Estimates, from a fitted model

# ML-estimated static dielectric constant
BaYb4Si3SnO15: 12.8
Ge2Cl2O3: 5.3
CoTeMoS6 (P21212, #18): 12.9
Sr2GdTaS6: 28.9
YbGa2O4: 13.8
CaHf0.6Ti0.4O3: 60
Na2InH2Cl5O: 6.2
Zr0.08Hf0.92V2O7: 13.9
Eu3GdAlMo3O12: 18.2
TaGeScO6: 24.4
Mg0.7Sr0.3O (Fm-3m, #225): 11.6
Ba2Sr2As2Te: 20.1
Ba3LaSb3O12: 16.6
Ba3Sr2Nb4O15: 57
PrCu2TaO6: 22.6
ZnGeSeO6: 11.2
RbReTcO6: 17.4
YbInO3: 14.4
BaInHI3Br: 12.4
HfMgNb2O8: 21.9
Ba3CaNb1.8Ta0.2O9: 41.6
Gd3Ru4Br5O10: 12.5
PrAl5CuO10 (P21/c, #14): 10.2
CuTiNb2O8: 32.3